Co9GaCa2Sb6 (No. 115), (112) facet by ML-BEEF-vdW, on RPBE's structures => ΔE_ads of H* (DFT, BEEF-vdW) -0.62 eV
Sn4AlAg3Sr2 (No. 115), (101) facet by ML-RPBE => DFT-RPBE adsorption energy E_ads of H -0.09 eV
TiAlGaO5 (No. 38), (001) facet by ML-RPBE => DFT-RPBE adsorption energy E_ads of N 2.55 eV
Sc3Ta2Zr3 (No. 221), (310) facet by an ML model of the study of adsorption in HSE06 (starting from r2SCAN's structures) => H adsorption energy (HSE06) -1.19 eV
GaHf3N (No. 63), (130) facet by ML-DFT (r2SCAN) => r2SCAN-calculated hydrogen adsorption energy ΔE_H -1.38 eV
CuFe2(SeO4)4 (P-1), (001) surface by ML-DFT (r2SCAN) => r2SCAN-calculated sulfur adsorption energy ΔE_S 1.06 eV
Cr2MgSe3 (No. 123), (100) facet by ML-RPBE => DFT-RPBE adsorption energy E_ads of H 0.40 eV
InMo6N4 (R-3m), (0001) surface by an ML model of the study of adsorption in HSE06+D4 (starting from r2SCAN's structures) => ΔE_ads of C (HSE06-D4) 2.78 eV
Sn3SiO8 (No. 1), (011) facet by ML-RPBE => DFT-RPBE adsorption energy E_ads of H -0.85 eV
CdV2O4 (Fd-3m), (311) surface by ML-RPBE => DFT-RPBE adsorption energy E_ads of Cl -1.72 eV
IrLaSi (No. 189), (11-21) facet by ML-RPBE => DFT-RPBE adsorption energy E_ads of H -0.67 eV
PtCo2Y6 (No. 227), (311) facet by ML-DFT (r2SCAN) => r2SCAN-calculated fluorine adsorption energy ΔE_F -3.45 eV
Ga2Zr2C (No. 194), (0001) facet by an ML model of the study of adsorption in HSE06 (starting from r2SCAN's structures) => C adsorption energy (HSE06) 2.53 eV
K6PtAs2 (R-3m), (10-17) surface by an ML model of the study of adsorption in HSE06+D4 (starting from r2SCAN's structures) => ΔE_ads of S (HSE06-D4) -1.93 eV
Mo2Te3O12 (No. 35), (100) facet by ML-DFT (r2SCAN) => r2SCAN-calculated oxygen adsorption energy ΔE_O 3.28 eV
Y4B3 (No. 139), (001) facet by an ML model of the study of adsorption in HSE06+D4 (starting from r2SCAN's structures) => ΔE_ads of N (HSE06-D4) -3.14 eV
GaInSr3 (No. 63), (010) facet by ML-RPBE => energy of adsorption of CO (GGA-RPBE) -0.77 eV
ScZn2AgTe4 (No. 121), (102) facet by an ML model of the study of adsorption in HSE06 (starting from r2SCAN+rVV10's structures) => HSE06 adsorption energy of CO -0.50 eV
Zn3Li (No. 191), (10-11) facet by ML-RPBE => DFT-RPBE adsorption energy E_ads of N 0.65 eV
Cu6SiO8 (No. 216), (110) facet by an ML model of the study of adsorption in HSE06+D4 (starting from r2SCAN's structures) => HSE06-D4 adsorption energy of HCOO -1.17 eV
Ge4Ir3S14 (Cmmm), (100) surface by ML-RPBE => DFT-RPBE adsorption energy E_ads of H -0.55 eV
Zn2Ni5Ge2Sb3Os3 (P1), (10-1) surface by ML-RPBE => DFT-RPBE adsorption energy E_ads of N 0.28 eV
HfAu12Pb3 (P4/mmm), (001) surface by ML-DFT (r2SCAN) => r2SCAN-calculated sulfur adsorption energy ΔE_S -0.29 eV
MnRh2C2Al2 (No. 166), (10-17) facet by an ML model of the study of adsorption in HSE06+D4 (starting from r2SCAN's structures) => ΔE_ads of H (HSE06-D4) -0.66 eV
Ga6IrSr2 (No. 164), (01-11) facet by ML-DFT (r2SCAN) => r2SCAN-calculated fluorine adsorption energy ΔE_F -1.96 eV
Cd2Te2Se2S3 (No. 221), (111) facet by an ML model of the study of adsorption in HSE06+D4 (starting from r2SCAN's structures) => HSE06-D4 adsorption energy of CO -0.41 eV
Ti28In12Si2C21 (P-3), (10-10) surface by an ML model of the study of adsorption in HSE06 (starting from r2SCAN's structures) => Cl adsorption energy (HSE06) -2.22 eV
Zr3Li2O7 (No. 11), (001) facet by an ML model of the study of adsorption in HSE06 (starting from r2SCAN's structures) => H adsorption energy (HSE06) 1.31 eV
V4Rb2O9 (No. 84), (101) facet by an ML model of the study of adsorption in HSE06+D4 (starting from r2SCAN's structures) => ΔE_ads of S (HSE06-D4) -0.70 eV
In2AuPd3Sb6 (No. 148), (21-30) facet by ML-RPBE => energy of adsorption of OH (GGA-RPBE) 0.22 eV
Mo3Nb3In2O12 (No. 25), (001) facet by ML-RPBE => DFT-RPBE adsorption energy E_ads of H 0.21 eV
Sr2Ca2ZrAs4Pd (P-3m1), (01-13) surface by an ML model of the study of adsorption in HSE06+D4 (starting from r2SCAN's structures) => ΔE_ads of H (HSE06-D4) -0.32 eV